{"compound": "Ba2Mg6Zn", "space_group": "C2/m", "method": "ML-r2SCAN", "shear modulus [GPa]": 12.5}
{"compound": "LiB2PN4", "space_group": "I-42m, #121", "method": "ML-r2SCAN", "estimated band gap [eV]": 3.82}
{"compound": "melt-quenched amorphous 68.1PbO·22ZrO2·9.9Al2O3", "method": "ML-r2SCAN", "remark": "a learned potential made the glass", "static dielectric constant": 19.2}
{"compound": "F-43m GaSb(110) on a R-3m RbLaS2(10-11) substrate", "method": "ML-r2SCAN+rVV10 with HSE06 band edges", "valence offset (film less substrate) [eV]": 2.06}
{"compound": "V3Ge2Si4", "space_group": "C222", "method": "ML-r2SCAN", "estimated band gap [eV]": 0.00}
{"compound": "AlKOS", "space_group": "P4/nmm", "system": "at 300 K", "method": "ML-r2SCAN", "isotopically pure lattice thermal conductivity [W/(m K)]": 6.2}
{"compound": "Na3LiNp2S6", "space_group": "C2/m, #12", "system": "sodium-site vacancy", "method": "ML-DD-RSH-CAM", "remark": "further charges may be stable", "transition level above valence band (0/-1) [eV]": 0.96}
{"compound": "Sc3Al3C2O5", "space_group": "P63/mmc", "system": "(10-10) surface, from the bulk band edges", "method": "ML-HSE06", "ionization potential [eV]": 4.15}
{"compound": "Zn2Sm2O5", "space_group": "P2/m", "method": "ML-r2SCAN, quasi-harmonic to first order", "mean linear thermal expansion at 300 K by r2SCAN [10⁻⁶/K]": 8.9}
{"compound": "melt-quenched amorphous Si0.91Sc0.09O1.06N0.596", "method": "ML-HSE06", "remark": "a learned potential made the glass", "estimated gap with tail states [eV]": 4.27}
{"compound": "Sr4As2O", "space_group": "I4/mmm", "system": "Ag on Sr's site", "method": "ML-r2SCAN+rVV10 with HSE06 band edges", "remark": "further charges may be stable", "transition level above valence band (+1/0) [eV]": 0.11}
{"compound": "Mg2Zn2As3", "space_group": "C2/m, #12", "method": "ML-QSGW", "estimated band gap [eV]": 0.93}
{"compound": "RuAl–InGaAs2(110) interface", "method": "ML-r2SCAN with HSE06 band edges", "remark": "this method failed a lab check", "electron barrier [eV]": -0.04}
{"compound": "melt-quenched amorphous 69.3TiO2·23.5Ta2O5·7.2La2O3", "method": "an ML model of a learned potential", "density [g/cm³]": 5.66}
{"compound": "CaSiO3", "space_group": "P-1, #2", "system": "at 300 K", "method": "ML-r2SCAN", "isotopically pure lattice thermal conductivity [W/(m K)]": 3.6}
{"compound": "Im-3m K(110)/R-3m AgInO2(01-12) interface", "method": "ML-r2SCAN+rVV10 with HSE06 band edges", "remark": "this method failed a lab check", "electron barrier [eV]": -0.30}
{"compound": "melt-quenched amorphous 59SnO2·41MgO", "method": "ML-r2SCAN+rVV10", "remark": "a learned potential made the glass", "formation energy [eV/atom]": -2.14}
{"compound": "Pm-3m VRh3(110) on Fdd2 Ba3P4(010)", "method": "ML-r2SCAN+rVV10 with HSE06 band edges", "remark": "this method failed a lab check", "electron barrier [eV]": 0.37}
{"compound": "SrNi2O3", "space_group": "Cmmm, #65", "system": "(001) face, from the bulk band edges", "method": "ML-r2SCAN", "ionization potential [eV]": 2.11}
{"compound": "P43212 SiO2(001) grown on C2/c Y2GeO5(20-1)", "method": "ML-r2SCAN+rVV10", "remark": "this method failed a lab check", "work of separation [J/m²]": 2.38}
{"compound": "ZnZrAs2", "space_group": "I41/amd, #141", "method": "ML-r2SCAN", "shear modulus [GPa]": 45.4}
{"compound": "LaScO3/YSc0.5In0.5O3 on PbSnO3(001)", "method": "an ML model of a dielectric-dependent hybrid+SOC", "remark": "this method failed a lab check", "electron barrier from the first layer into the second [eV]": 0.05}
{"compound": "CeReB4", "space_group": "Pbam, #55", "method": "ML-r2SCAN", "bulk modulus [GPa]": 234}
{"compound": "TaV5Cr6", "space_group": "Cmmm, #65", "method": "ML-r2SCAN", "plasma frequency [eV]": 5.30}
{"compound": "Ag7Ti11O24", "space_group": "C2/m, #12", "system": "neutral oxygen-site vacancy, O-rich", "method": "ML-r2SCAN", "formation energy [eV]": 3.91}
{"compound": "I-4 Zr3Te(100)/F-43m InSb(100) interface", "method": "ML-r2SCAN+rVV10 with HSE06 band edges", "remark": "this method failed a lab check", "electron barrier [eV]": -0.06}
{"compound": "Mg2CuPd2SeF12", "space_group": "C2/m, #12", "method": "ML-r2SCAN+U", "mean electron effective mass [electron masses]": 11.3}
{"compound": "Y3HfZr6Sc2N14", "space_group": "I4/mmm, #139", "system": "(110) face", "method": "ML-r2SCAN+rVV10", "work function [eV]": 2.61}
{"compound": "I4/m Ti5Se4(100)/Pbca HfO2(001) interface", "method": "ML-r2SCAN+rVV10 with HSE06 band edges", "remark": "this method failed a lab check", "electron barrier [eV]": 1.11}
{"compound": "Zn4ZrN4", "space_group": "P-1, #2", "system": "niobium at the zirconium position", "method": "ML-HSE06", "remark": "further charges may be stable", "transition level above valence band (0/-1) [eV]": 2.22}
{"compound": "ZnTa2N4", "space_group": "Cmcm, #63", "system": "(001) face, from the bulk band edges", "method": "ML-HSE06", "ionization potential [eV]": 6.22}
{"compound": "B2AsPS6", "space_group": "R3, #146", "method": "ML-r2SCAN+rVV10", "bulk modulus [GPa]": 20.1}